Estimates, from a fitted model

Table. ML-estimated bandgap [eV].
Sc2Cr2.88Mo0.12O12 = 2.4
Al0.99Cd0.01Sb0.99S0.01 = 1.6
Cd4AgAuO6 = 1.8
TlTm0.5Lu0.5S2 = 1.9
WO1.4S0.6 = 1.8
Zn0.04Ni1.96Te3O8 = 3.8
H0.46AsF1.8Br0.2 = 4.4
Zn0.96Cd0.04Ga2Se4 = 2.4
RbCuZrS2.85Se0.15 = 1.4
Nd2Sb0.6V0.4O2 = 0.42
Si0.8Ge0.2Se2O6 = 5.4
Mg0.99Ca0.01S = 5.4
Ni0.25Cu0.75O = 1.5
CuFe0.9Ga0.1O2 = 1.4
TiI0.96Cl0.04N (space group Pmmn) = 0.9
Tl2In1.98Cr0.02SeS3 = 2.2